Approximate values from a learned model (not simulated directly)

The (110) face of orthorhombic Hf4TaMnInAl in Pmm2 was studied in ML-r2SCAN, where its surface energy equals 1.89 J/m².
The (10-2) surface of Zr11Sc9N5 in Pm was studied in ML-r2SCAN, where its surface energy equals 1.63 J/m².